crystal & symmetry & functional & result \\
\hline
La$_{4}$AsTe$_{2}$S & P2/m & ML-r²SCAN+rVV10 & elastic constant (C13) 54 GPa \\
Zr2Au3Ti5 & Cmc21 & ML-DFT (r2SCAN) & resistivity times mean free path along worst axis 73 ×10⁻¹⁶ Ω m² \\